Machine-learning estimates, not calculations

estimated hybrid DFT (HSE06) gives a nearest-neighbor Fe(Zr)–La(Zr) pair in monoclinic ordered Hf0.5Zr0.5O2 [Pc] (chemically ordered alloy) a binding energy (positive if they attract) (Fe_Zr(0) + La_Zr(-1) → Fe_Zr–La_Zr(-1)) of 0.37 eV.
ML-DFT (r2SCAN) gives Ga(i) diffusion in corundum Al2O3 (singly negative) a migration barrier of 1.72 eV.
ML-estimated hybrid DFT (HSE06) predicts that I on O's site next to interstitial Mn in MgO [Fm-3m] has a binding energy (positive if they attract) (between neutral defects) of 1.34 eV.
ML-hybrid DFT (HSE06) predicts that a nearest-neighbor Al(Zr)–K(Zr) pair in monoclinic ZrO2 has a binding energy (positive if they attract) (Fermi level at the conduction band's bottom) of 0.39 eV.
ML-hybrid DFT (HSE06) predicts that a nearest-neighbor Mn(Mo)–P(S) pair in 2H-MoS2 has a binding energy (positive if they attract) (Mn_Mo(+1) + P_S(-1) → Mn_Mo–P_S(0)) of 0.71 eV.
ML-hybrid DFT (HSE06) gives a nearest-neighbor Ag(Si)–Cl(Si) pair in Si (remark: shallow levels aren't counted) a transition level above valence band (+2/+1) of 0.14 eV.
ML-predicted hybrid DFT (HSE06) gives a nearest-neighbor C(O)–Ge(Ga) pair in beta-Ga2O3 a binding energy (positive if they attract) (C_O(-1) + Ge_Ga(+1) → C_O–Ge_Ga(0)) of 0.9 eV.
surrogate hybrid DFT (HSE06) gives a nearest-neighbor As(O)–Li(i) pair in polar orthorhombic HfO2 [Pca21] a binding energy (positive if they attract) (As_O(-1) + Li_i(+1) → As_O–Li_i(0)) of 0.48 eV.
ML-estimated hybrid DFT (HSE06) gives Mo on Si's site next to interstitial H in HfSiO4 [I41/amd] (remark: shallow levels aren't counted) a transition level above valence band (+3/+2) of 2.7 eV.
estimated DFT (r2SCAN) gives W(i) diffusion in 4H-SiC (doubly positive) a migration barrier of 2.54 eV.
surrogate hybrid DFT (HSE06) gives Hf on Si's site next to Li on Si's site in α-quartz SiO2 [P3221] a binding energy (positive if they attract) (Hf_Si(0) + Li_Si(+1) → Hf_Si–Li_Si(+1)) of 1.67 eV.
ML-predicted hybrid DFT (HSE06) predicts that a nearest-neighbor Si(Ga)–Te(O) pair in monoclinic InGaZnO4 [P2/m] (chemically ordered alloy) has a binding energy (positive if they attract) (Si_Ga(+1) + Te_O(0) → Si_Ga–Te_O(+1)) of 0 eV.